Fe5HfNb6(001) surface (Immm) by ML-DFT-r2SCAN => electron work function 4.3 eV